- SrMg$_{3}$SiN$_{4}$ in Cm: ML-r²SCAN binding energy of the hole polaron 186 meV
- Li$_{9}$NSe$_{3}$ in Pm$\bar{3}$m: ML-r²SCAN binding energy of the hole polaron 131 meV
- Th$_{2}$AsON in P3m1: ML-r2SCAN+rVV10 and r2SCAN binding energy of the hole polaron 61 meV
- TlAsSe2 in R-3m: ML-r2SCAN+rVV10 and r2SCAN binding energy of the hole polaron 9.1 meV
- AgAlSiSe4 in I-4: ML-r2SCAN+rVV10 and r2SCAN binding energy of the hole polaron 34 meV
- DyTaO4 in I41/a: ML-r²SCAN binding energy of the hole polaron 288 meV
- LaReCdH6 in P1: ML-r²SCAN binding energy of the hole polaron 70 meV
- In16Sb8Te9S27 in P-42c: ML-r²SCAN binding energy of the hole polaron 49 meV
- Zn2SiS4 in I-42m: ML-r²SCAN binding energy of the hole polaron 57 meV
- KNbWO$_{6}$ in Ima2: ML-r2SCAN+rVV10 and r2SCAN binding energy of the hole polaron 348 meV
- K$_{3}$Tb$_{3}$Cd$_{5}$Se$_{11}$ in P$\bar{1}$: ML-r2SCAN+rVV10 and r2SCAN binding energy of the hole polaron 49 meV
- Li$_{2}$CeYSe$_{4}$ in P2/m: ML-r2SCAN+rVV10 and r2SCAN binding energy of the hole polaron 147 meV
- Sc$_{2}$TiO$_{5}$ in Cmc2$_{1}$: ML-r²SCAN binding energy of the hole polaron 300 meV
- SrTaSe$_{4}$ in P$\bar{1}$: ML-r2SCAN+rVV10 and r2SCAN binding energy of the hole polaron 33 meV
- Cu$_{2}$MgTiS$_{4}$ in I$\bar{4}$2m: ML-r²SCAN binding energy of the hole polaron 29 meV
- Cu2BeSnS4 in I-42m: ML-r²SCAN binding energy of the hole polaron 15.3 meV
- La$_{2}$Be$_{4}$Pd$_{2}$Se$_{3}$S$_{6}$ in Pc: ML-r²SCAN binding energy of the hole polaron 44 meV
- ZrGa$_{4}$W$_{2}$O$_{13}$ in P2/c: ML-r2SCAN+rVV10 and r2SCAN binding energy of the hole polaron 280 meV
- CaInF$_{3}$ in R3m: ML-r²SCAN binding energy of the hole polaron 257 meV
- MgV4InO12 in Pma2: ML-r²SCAN binding energy of the hole polaron 278 meV
- Mg2TeS in I-42d: ML-r2SCAN+rVV10 and r2SCAN binding energy of the hole polaron 69 meV
- Ba2Al2ZnB4Se8S4 in P-42m: ML-r2SCAN+rVV10 and r2SCAN binding energy of the hole polaron 56 meV
- Cu$_{2}$CaO$_{4}$ in I4$_{1}$/a: ML-r²SCAN binding energy of the hole polaron 78 meV
- Ca$_{2}$Hf$_{8}$Bi$_{2}$O$_{21}$ in Cc: ML-r²SCAN binding energy of the hole polaron 351 meV
- Ca$_{2}$Ti$_{7}$O$_{16}$ in Cccm: ML-r²SCAN binding energy of the hole polaron 359 meV
- CsNa$_{2}$Sb in Fm$\bar{3}$m: ML-r2SCAN+rVV10 and r2SCAN binding energy of the hole polaron 33 meV
- NaLi$_{2}$VO$_{4}$ in Pc: ML-r²SCAN binding energy of the hole polaron 412 meV
- AmPaSnPbO$_{7}$ in Fd$\bar{3}$m: ML-r²SCAN binding energy of the hole polaron 197 meV
- CsErCdTe$_{3}$ in Cmcm: ML-r²SCAN binding energy of the hole polaron 28 meV
- PbGeS$_{4}$ in P$\bar{1}$: ML-r2SCAN+rVV10 and r2SCAN binding energy of the hole polaron 52 meV
- Ac3TlIn2Se8 in P1: ML-r2SCAN+rVV10 and r2SCAN binding energy of the hole polaron 46 meV
- HoAgTe2 in P-421m: ML-r2SCAN+rVV10 and r2SCAN binding energy of the hole polaron 14.6 meV